Machine-learning estimates, not calculations

At the estimated r²SCAN level, diffusion of interstitial Zr in orthorhombic disilicon dinitride oxide (space group #36) (net charge 0) shows a migration barrier of 0.94 eV. According to estimated HSE, vacancy-mediated As diffusion on the O sublattice in θ-aluminium oxide (space group #12) (singly negative) has a migration barrier of 4.29 eV. At the estimated HSE level, diffusion of interstitial Ga in α-quartz germanium oxide (space group #152) (singly negative) shows a migration barrier of 1.2 eV. According to ML-predicted HSE, Nb replacing Ga next to S replacing N in gallium(III) nitride has an association energy (positive if bound) for EF at midgap of -0.93 eV.